Estimates from a network trained on simulations for possibly hypothetical materials (not simulated directly).

HgMgO2 (Pna21) was studied in ML-r2SCAN shifted to the HSE06 gap, where its birefringence in the long-wavelength limit equals 0.142.

Within ML-r2SCAN, Ca2InSbS6 (P21/c) (for T = 300 K) is found to have an isochoric heat capacity per unit volume of 1.72 MJ/(m³ K).

Within ML-r2SCAN, Ag2LiAsS4 (I-42m) is found to have a splitting of the top two valence bands of 0.044 eV.

Within ML-r2SCAN shifted to the HSE06 gap, Rb3Ge(O2)4 (I-42m) is found to have an estimated energy difference ΔE (absorption onset minus band gap) of 0.165 eV.